Estimates from a network trained on simulations for known or invented materials (not simulated directly)

(102) ZnB2Te4 surface (space group I-4, no. 82) | ML-r²SCAN | surface energy 0.34 J/m2
Sc6Mg5Tl (space group Cmmm, no. 65) | ML-r²SCAN | shear modulus 31.3 GPa
α-V2C(110) covered by rhombohedral CdCl2(0001), lattice match 2 | ML-r²SCAN+rVV10 (remark: this method failed a lab check) | work of separation 1.53 J/m²
(110) TiPd2 surface (space group I41/amd, no. 141) | ML-r²SCAN | surface energy 1.76 J/m2